Output of a DFT surrogate for known or invented materials (not simulated directly)

When SnHg2Te2PtO12 (P-31c, trigonal) is calculated with ML-HSE06, the predicted min. direct gap (incl. SOC) is 2.04 eV.

We ran ML-r2SCAN on Sn3CrTe5 (P63/mcm, hexagonal) and found that its energy by which FM order is favored over the best competing order is 4 meV per magnetic atom.

When Cs2KTl3Cl6 (C2/m, monoclinic) is calculated with ML-r2SCAN+rVV10, the predicted minimum direct band gap is 4.05 eV.

When Ba2TeMoO8 (I-4, tetragonal) is calculated with ML-r2SCAN, the C13 is 44 GPa.

We ran ML-HSE06 on Sn7FeSi4O16 (P-1, triclinic) and found that its R (below Eg) is 0.114.

When Li3UPu2S6 (C2/m, monoclinic) is calculated with ML-r2SCAN, the imaginary permittivity ε″ at 633 nm is 1.7.

We ran ML-r2SCAN+rVV10 on BaGa2Se2S2 (Cccm) and found that its c-axis hole effective mass is 1.31 m_0.

We ran ML-r2SCAN on La2Y3AuIr4 (P-4m2, tetragonal) and found that its interband contribution to ε2 at 2 eV is 21.3.